Estimates for ideal, clean interfaces

According to surrogate r2SCAN+rVV10, Cu3Ge(100) (Pmmn) on a Li2CN2(101) (I4/mmm) substrate (remark: this method failed a lab check: work of separation) has a work of separation of 0.4 J/m².

According to surrogate r2SCAN+rVV10, TmIn3(100) (Pm-3m) on an Ag3Sn(100) (Pmmn) substrate has a work of separation of 1.7 J/m².

According to surrogate r2SCAN+rVV10, BaI2(100) (Pnma) on a Ca4Bi2O(001) (I4/mmm) substrate has a work of separation of 0.4 J/m².

According to surrogate r2SCAN+rVV10, I4/mcm Hf2Ge(101) on P63/mmc Os(10-11) has a work of separation of 4.9 J/m².

According to surrogate r2SCAN+rVV10, Ga(100) (Cmce) on a LiZn(111) (Fd-3m) substrate has a work of separation of 1.8 J/m².

According to surrogate r2SCAN+rVV10, NbSe2(0001) (P63/mmc) on a CsF(100) (Fm-3m) substrate (remark: this method failed a lab check: work of separation) has a work of separation of 0.3 J/m².

According to surrogate r2SCAN+rVV10, a Mo(110)/OsO2(110) stack (remark: this method has passed no lab check, and failed one on pairs that react) has a work of separation of 4 J/m².

According to surrogate r2SCAN+rVV10, Pm-3m YMg(100) on P6422 TaSi2(10-11) has a work of separation of 3.2 J/m².

At the surrogate r2SCAN+rVV10 level, Im-3m V(110) on Pm-3m TbMg(110) shows a work of separation of 2.8 J/m².

At the surrogate r2SCAN+rVV10 level, Ru2Si(001) (Pnma) on an Au2O3(010) (Fdd2) substrate (remark: this method failed a lab check: work of separation) shows a work of separation of 3.6 J/m².

At the surrogate r2SCAN+rVV10 level, TiSi(001) (Pnma) on a ZnO(10-10) (P63mc) substrate (remark: this method failed a lab check: work of separation) shows a work of separation of 1.8 J/m².

According to surrogate r2SCAN+rVV10, Ba4As2O(001) (I4/mmm) on a GeTe(100) (Fm-3m) substrate has a work of separation of 0.9 J/m².